hexagonal Ga6SrSi4 [P6/mmm] was studied in ML-r²SCAN, quasi-harmonic to first order, where its r²SCAN orientation-averaged coefficient of linear thermal expansion at 300 K equals 15.0 ppm/°C.

melt-quenched amorphous lithium zirconium magnesium oxide (Zr/(Li+Zr+Mg) = 0.26, Mg/(Li+Zr+Mg) = 0.17) was studied in ML-r²SCAN with HSE06's shift (remark: a learned potential made the glass; this method failed a lab check), where its predicted optical band gap (Tauc) equals 5.23 eV.